Machine-learning estimates for real and hypothetical materials:

BeSiN2 (space group Pna21) was studied in an ML model of a calculation of effective masses (r2SCAN on HSE06's structure, without spin-orbit coupling), where its mean hole mass equals 1.5 mₑ.
Within ML-r2SCAN+rVV10, Cs13Ti2AlIn6As11 (space group P-1) is found to have a hole mass of 8 m_e.
Rb2PoI4H2 (space group I4/mmm) was studied in ML-r2SCAN+rVV10, where its hole mass equals 0.8 m_e.
Within ML-r2SCAN+rVV10, C16H12NaClN2O4S (space group P-1) is found to have a hole mass of 11 m_e.
Within ML-r2SCAN, Ba2SiO4 (space group I4/mmm) is found to have a hole mass of 1.7 m_e.
SrZr8AgP6C6O48 (space group P-1) was studied in ML-r2SCAN, where its hole mass equals 17 m_e.
Within ML-r2SCAN+rVV10, RbSeS4 (space group R3) is found to have a hole mass of 2.9 m_e.
Within ML-r2SCAN, Li3Mg2SbO6 (space group P-3m1) is found to have a hole mass of 2.8 m_e.
Within ML-r2SCAN+rVV10, MnCr2Se3S (space group P2/m) is found to have a hole mass of 0.8 m_e.
SrMg2CrN4 (space group Pmn21) was studied in ML-r2SCAN, where its hole mass equals 2.1 m_e.
Within ML-r2SCAN, As2SO6 (space group P21) is found to have a hole mass of 2.4 m_e.
Within ML-r2SCAN+U, K3UNb2O9 (space group P-3m1) is found to have a hole mass of 13 m_e.
Sr2ZnO2(SeO4) (space group P1) was studied in ML-r2SCAN, where its hole mass equals 2.4 m_e.
Within ML-r2SCAN, PtF2 (space group P21/c) is found to have a hole mass of 1.9 m_e.
Within ML-r2SCAN+rVV10, Rb4As2Se9 (space group C2/c) is found to have a hole mass of 4 m_e.
WTiSe2S2 (space group Pc) was studied in ML-r2SCAN+rVV10, where its hole mass equals 0.8 m_e.